Estimated by a model fitted to DFT

compound, symmetry, case, functional, migration barrier [eV]
4H-silicon carbide, P6_3mc, "interstitial copper (Cu_i) diffusion, net charge 0", ML-predicted r2SCAN meta-GGA, 1.22